Calculated results with some random noise added

monoclinic HfO2, Lu_Hf-Ti_Hf complex | approximate HSE06 | +2/+1 level relative to the VBM 0.17 eV
monoclinic ZrO2, F_O-Nb_Zr complex | approximate HSE06 | location of ε(+2/+1) above the valence band edge 3.57 eV